Machine-learning estimates, not calculations

At the estimated DFT-HSE06 level, a sulfur–zirconium defect pair (S(O)–Zr(Si)) in Si2N2O in #36 (remark: shallow levels aren't counted) shows a (+2/+3) level relative to the valence band maximum of 0.53 eV. At the ML-DFT-HSE06 level, a bismuth–carbon defect pair (Bi(C)–C(Si)) in 3C-SiC (remark: shallow levels aren't counted) shows a (0/+1) level relative to the valence band maximum of 1.79 eV. According to ML-DFT-HSE06, a chlorine–magnesium defect pair (Cl(Se)–Mg(W)) in 2H-WSe2 in #194 (remark: shallow levels aren't counted) has a (-2/-1) level relative to the valence band maximum of 0.75 eV. At the estimated DFT-HSE06 level, interstitial Be next to interstitial Be in wurtzite ZnO in P63mc (remark: shallow levels aren't counted) shows a (+2/+4) level relative to the valence band maximum of 2.01 eV. According to surrogate DFT-HSE06, a niobium–titanium defect pair (Nb(Al)–Ti(Al)) in alpha-Al2O3 in #167 (remark: shallow levels aren't counted) has a (0/+1) level relative to the valence band maximum of 4.89 eV. According to surrogate DFT-HSE06, Al on Hf's site next to interstitial O in monoclinic HfO2 in P21/c (remark: shallow levels aren't counted) has a (-3/-1) level relative to the valence band maximum of 2.78 eV. At the surrogate DFT-HSE06 level, an iron–indium defect pair (Fe(Al)–In(Al)) in 2H-AlN (remark: shallow levels aren't counted) shows a (-1/0) level relative to the valence band maximum of 3.38 eV. According to estimated DFT-HSE06, a fluorine–copper defect pair (F(O)–Cu(i)) in quartz (SiO2) in #154 (remark: shallow levels aren't counted) has a (-2/0) level relative to the valence band maximum of 7.12 eV. According to estimated DFT-HSE06, a lithium–sodium defect pair (Li(Ga)–Na(Ga)) in beta-Ga2O3 in #12 (remark: shallow levels aren't counted) has a (-4/-3) level relative to the valence band maximum of 2.99 eV. According to ML-predicted DFT-HSE06, a vacancy–manganese defect pair (V(La)–Mn(i)) in hexagonal La2O3 (remark: shallow levels aren't counted) has a (+1/+2) level relative to the valence band maximum of 1.43 eV. According to estimated DFT-HSE06, a phosphorus–cobalt defect pair (P(Si)–Co(i)) in diamond cubic Si (remark: shallow levels aren't counted) has a (0/+1) level relative to the valence band maximum of 0.85 eV. At the surrogate DFT-HSE06 level, a calcium–nitrogen defect pair (Ca(Ga)–N(i)) in α-GaN (remark: shallow levels aren't counted) shows a (0/+1) level relative to the valence band maximum of 0.96 eV. At the ML-predicted DFT-HSE06 level, an yttrium–cobalt defect pair (Y(Sn)–Co(i)) in alpha-SnO in #129 (remark: shallow levels aren't counted) shows a (+2/+3) level relative to the valence band maximum of 0.08 eV. According to ML-estimated DFT-HSE06, a germanium–oxygen defect pair (Ge(Sc)–O(Sc)) in cubic Sc2O3 (remark: shallow levels aren't counted) has a (-6/-4) level relative to the valence band maximum of 5.55 eV. At the estimated DFT-HSE06 level, Mg on Zr's site next to Zn on Zr's site in monoclinic ZrO2 in P21/c (remark: shallow levels aren't counted) shows a (-1/0) level relative to the valence band maximum of 1.15 eV. According to estimated DFT-HSE06, a cadmium–vacancy defect pair (Cd(Zr)–V(Hf)) in ZrHfO4 in #7 (ordered alloy phase) (remark: shallow levels aren't counted) has a (-3/-2) level relative to the valence band maximum of 2.02 eV. According to ML-predicted DFT-HSE06, Cl on N's site next to Ta on B's site in h-BN in P63/mmc (remark: shallow levels aren't counted) has a (+1/+2) level relative to the valence band maximum of 2.37 eV. According to ML-DFT-HSE06, a niobium–vacancy defect pair (Nb(Ge)–V(O)) in argutite (GeO2) (remark: shallow levels aren't counted) has a (0/+1) level relative to the valence band maximum of 3.63 eV. At the ML-predicted DFT-HSE06 level, interstitial Co next to interstitial Co in rutile TiO2 in P42/mnm (remark: shallow levels aren't counted) shows a (0/+2) level relative to the valence band maximum of 3.07 eV. According to estimated DFT-HSE06, a rhenium–lithium defect pair (Re(In)–Li(i)) in zinc blende InP in #216 (remark: shallow levels aren't counted) has a (+2/+3) level relative to the valence band maximum of 0.25 eV. According to surrogate DFT-HSE06, a molybdenum–nickel defect pair (Mo(In)–Ni(i)) in c-In2O3 (remark: shallow levels aren't counted) has a (+1/+2) level relative to the valence band maximum of 2.19 eV. According to ML-predicted DFT-HSE06, Be on Ga's site next to W on In's site in InGaZnO4 in P2/m (an ordered alloy) (remark: shallow levels aren't counted) has a (0/+1) level relative to the valence band maximum of 2.96 eV.